Q: What does ML-r2SCAN with HSE06 band edges give for lanthanum on the rubidium site (La_{Rb}) in ClCsO2Rb (space group Cm) (growth conditions most conducive to defect formation) (remark: further charges may be stable)?
A: The defect formation energy with EF halfway between the VBM and CBM is 1.45 eV.

Task: estimate the ML-r2SCAN+rVV10 with HSE06 band edges result for a nitrogen interstitial (N_{i}) in radium calcium nitride (RaCa2N2) (space group P-3m1) (growth conditions most conducive to defect formation) (remark: further charges may be stable).
Answer: defect formation energy with EF halfway between the VBM and CBM 1.58 eV

Q: What does ML-r2SCAN with HSE06 band edges give for manganese on the magnesium site (Mn_{Mg}) in Ba2MgO7Si2 (space group C2/c) (growth conditions most conducive to defect formation) (remark: further charges may be stable)?
A: The defect formation energy with EF halfway between the VBM and CBM is -0.09 eV.

Q: What does ML-r2SCAN with HSE06 band edges give for P vacancy in Ca3YP3 (space group Pnma) (in the growth that favours it most) (remark: further charges may be stable)?
A: The defect formation energy with EF halfway between the VBM and CBM is 0.35 eV.

Q: What does ML-r2SCAN with HSE06 band edges give for a sodium monovacancy (V_{Na}) in sodium silver silicide (Na2AgSi3) (space group Cc) (growth conditions most conducive to defect formation) (remark: further charges may be stable)?
A: The defect formation energy with EF halfway between the VBM and CBM is 0.56 eV.

Q: What does an ML model of the study of a defect (r2SCAN+rVV10, against HSE06's band edges) give for In on Al's site in Al4Sb3P (space group P-43m) (remark: further charges may be stable)?
A: The formation energy of the defect with the Fermi level at mid-gap, under growth conditions that favour it is 0.07 eV.

Q: What does ML-r2SCAN+rVV10 with HSE06 band edges give for tellurium on the iodine site (Te_{I}) in BrI6Nb3Se (space group P3m1) (growth conditions most conducive to defect formation) (remark: further charges may be stable)?
A: The defect formation energy with EF halfway between the VBM and CBM is 0.52 eV.

Task: estimate the ML-r2SCAN with HSE06 band edges result for nitrogen on the oxygen site (N_{O}) in O14P5Y (space group C2/c) (growth conditions most conducive to defect formation) (remark: further charges may be stable).
Answer: defect formation energy with EF halfway between the VBM and CBM 0.68 eV

Task: estimate the ML-r2SCAN with HSE06 band edges result for indium on the tin site (In_{Sn}) in intermetallic Ta2FePtSn2 (space group I-42d) (growth conditions most conducive to defect formation) (remark: further charges may be stable).
Answer: defect formation energy with EF halfway between the VBM and CBM 0.61 eV

Q: What does an ML model of the study of a defect (r2SCAN, against HSE06's band edges) give for interstitial C in ZrSiO4 (space group I41/amd) (remark: further charges may be stable)?
A: The formation energy of the defect with the Fermi level at mid-gap, under growth conditions that favour it is 5.77 eV.

Q: What does an ML model of the study of a defect (r2SCAN, against HSE06's band edges) give for a copper interstitial defect (Cu_{i}) in O2Si (space group C2/c) (remark: further charges may be stable)?
A: The formation energy of the defect with the Fermi level at mid-gap, under growth conditions that favour it is 2.52 eV.

Task: estimate the ML-r2SCAN with HSE06 band edges result for germanium on the antimony site (Ge_{Sb}) in niobium iridium gallium antimonide (Nb2Ir2GaSb) (space group I-42d) (growth conditions most conducive to defect formation) (remark: further charges may be stable).
Answer: defect formation energy with EF halfway between the VBM and CBM 0.24 eV

Task: estimate the ML model of the study of a defect (r2SCAN, against HSE06's band edges) result for zirconium on the neodymium site (Zr_{Nd}) in BaH12Ir2Nd2Te (space group P-3m1) (remark: further charges may be stable).
Answer: formation energy of the defect with the Fermi level at mid-gap, under growth conditions that favour it 1.06 eV

Task: estimate the ML-r2SCAN with HSE06 band edges result for an oxygen monovacancy (V_{O}) in calcium hafnium oxide (CaHf2O5) (space group C2/m) (growth conditions most conducive to defect formation) (remark: further charges may be stable).
Answer: defect formation energy with EF halfway between the VBM and CBM -1.47 eV

Q: What does ML-r2SCAN with HSE06 band edges give for strontium on the scandium site (Sr_{Sc}) in yttrium scandium oxide (Y3ScO6) (space group R-3) (growth conditions most conducive to defect formation) (remark: further charges may be stable)?
A: The defect formation energy with EF halfway between the VBM and CBM is 0.58 eV.

Task: estimate the ML-r2SCAN+rVV10 with HSE06 band edges result for lanthanum on the barium site (La_{Ba}) in Ba2Se4Si (space group P21/m) (growth conditions most conducive to defect formation) (remark: further charges may be stable).
Answer: defect formation energy with EF halfway between the VBM and CBM 0.50 eV

Q: What does an ML model of the study of a defect (r2SCAN+rVV10, against HSE06's band edges, with one trapped carrier's self-interaction removed) give for Sn on Te's site in Cd4ZnTe5 (space group R3m) (remark: further charges may be stable)?
A: The formation energy of the defect with the Fermi level at mid-gap, under growth conditions that favour it is 1.81 eV.

Q: What does an ML model of the study of a defect (r2SCAN, against HSE06's band edges) give for a sulfur interstitial defect (S_{i}) in NiO3Si (space group R-3) (remark: further charges may be stable)?
A: The formation energy of the defect with the Fermi level at mid-gap, under growth conditions that favour it is 7.55 eV.

Q: What does ML-r2SCAN with HSE06 band edges give for Se vacancy in Ga2Ir3Se4 (space group P21/c) (in the growth that favours it most) (remark: further charges may be stable)?
A: The defect formation energy with EF halfway between the VBM and CBM is 2.52 eV.

Q: What does ML-r2SCAN with HSE06 band edges give for nitrogen on the selenium site (N_{Se}) in RhSbSe (space group P213) (growth conditions most conducive to defect formation) (remark: further charges may be stable)?
A: The defect formation energy with EF halfway between the VBM and CBM is 3.83 eV.

Q: What does ML-r2SCAN+rVV10 with HSE06 band edges give for Li on Zn's site in ZnSi4Te3S4 (space group Ibam) (in the growth that favours it most) (remark: further charges may be stable)?
A: The defect formation energy with EF halfway between the VBM and CBM is 0.43 eV.

Task: estimate the ML model of the study of a defect (r2SCAN, against HSE06's band edges) result for nitrogen on the oxygen site (N_{O}) in alpha-Bi2Mo3O12 (remark: further charges may be stable).
Answer: formation energy of the defect with the Fermi level at mid-gap, under growth conditions that favour it 3.32 eV

Task: estimate the ML-r2SCAN with HSE06 band edges result for an oxygen monovacancy (V_{O}) in As4O9Y2 (space group P-1) (growth conditions most conducive to defect formation) (remark: further charges may be stable).
Answer: defect formation energy with EF halfway between the VBM and CBM 1.98 eV

Task: estimate the ML-r2SCAN+rVV10 with HSE06 band edges result for Na on Ba's site in BaAgSb (space group P63/mmc) (in the growth that favours it most) (remark: further charges may be stable).
Answer: defect formation energy with EF halfway between the VBM and CBM -0.07 eV